Estimated by a model fitted to DFT

CaF2 [Fm-3m], F-vacancy-assisted migration of F-site N, fluorite-type, charge state -1
functional: estimated HSE06
migration barrier: 1.46 eV

YF3 [Pnma], Co diffusing interstitially, orthorhombic, charge state 0
functional: ML-estimated r2SCAN
migration barrier: 0.58 eV

HfSiO4 [I4_1/amd], Cd diffusing interstitially, zircon-type, charge state 0
functional: surrogate HSE06
migration barrier: 0.34 eV

In2O3 [Ia-3], H migration by the interstitial mechanism, bixbyite, charge -1
functional: estimated HSE06
migration barrier: 1.31 eV

ZnS [F-43m], Ga diffusing interstitially, zinc-blende, charge state +3
functional: surrogate r2SCAN
migration barrier: 1.35 eV

BeO [P6_3mc], Be-vacancy-assisted migration of Be-site Ta, wurtzite, charge state 0
functional: ML-estimated r2SCAN
migration barrier: 2.48 eV

Si, Si-vacancy-assisted migration of Si-site vanadium, charge state +1
functional: surrogate r2SCAN
migration barrier: 1.65 eV

SnO2 [P4_2/mnm], Bi diffusing interstitially, rutile, charge state +5
functional: ML-estimated HSE06
migration barrier: 1.71 eV